Predictions of a model fitted to DFT for real and hypothetical materials (not simulated directly):

ML-r2SCAN gives ordered Si0.875Ge0.125 (space group F-43m, cubic) a bulk modulus of 92 GPa.
ML-r2SCAN predicts that CsGe8C (space group P2/m, monoclinic) has a bulk modulus of 49.7 GPa.
ML-r2SCAN gives In7PbSe8 (space group P63mc, hexagonal) a bulk modulus of 22.2 GPa.
ML-r2SCAN predicts that FeCo2Pd3Pt3 (space group Fmm2) has a bulk modulus of 211 GPa.
ML-r2SCAN predicts that Ca2Ir4AlSi3 (space group P-4m2, tetragonal) has a bulk modulus of 162 GPa.
ML-r2SCAN predicts that Sr2Ga3Ge (space group Pmm2, orthorhombic) has a bulk modulus of 51.0 GPa.
ML-r2SCAN gives RaLaGaTiO6 (space group R3, rhombohedral) a bulk modulus of 163 GPa.
ML-r2SCAN gives PtAuGa (space group Imm2, orthorhombic) a bulk modulus of 163 GPa.
ML-PBEsol predicts that La4IrCu2N3HCl (space group P3m1, trigonal) has a bulk modulus of 101 GPa.
ML-r²SCAN+U gives ZnMoO3 (space group C2/c, monoclinic) a bulk modulus of 184 GPa.
ML-r2SCAN gives Sr3Al6Ge5Os4 (space group Pbam, orthorhombic) a bulk modulus of 105 GPa.
ML-r2SCAN predicts that RbMgO2 (space group I-42d, tetragonal) has a bulk modulus of 55 GPa.